Surrogate-model predictions

| formula | symmetry | system | theory | remark | result |
|---|---|---|---|---|---|
| polar orthorhombic HfO2 | Pca21 | F on O's site next to P on Hf's site | surrogate HSE06 | - | binding energy with pair and constituents neutral 2.34 eV |
| 4H-SiC | - | Mg_Si-F_i complex | surrogate HSE06 | - | energy gain upon Mg_Si(-1) + F_i(+1) → Mg_Si–F_i(0) 2.03 eV |
| monoclinic ZrO2 | - | N atom occupying an O site paired with an extra, interstitial Co atom | ML-predicted HSE06 | shallow levels aren't counted | transition level below conduction band (+2/+1) 3.42 eV |
| theta-Al2O3 | - | nearest-neighbour configuration of the Be_Al substitutional defect and the N interstitial | ML-HSE06 | shallow levels aren't counted | +1/0 ionization level above the VBM 1.53 eV |
| wurtzite GaN | - | Hf_Ga-H_i pair | surrogate HSE06 | - | pair binding energy at total charge +2 -0.27 eV |